Surrogate-model predictions for possibly hypothetical materials (not first-principles results)

We ran ML-DFT (r2SCAN) on MgTiIrIn [P4mm] and found that its shear modulus μ is 57 GPa.
We ran ML-DFT (PBEsol) on Li3Hf9Al2N8 [P63/mmc] and found that its shear modulus μ is 122 GPa.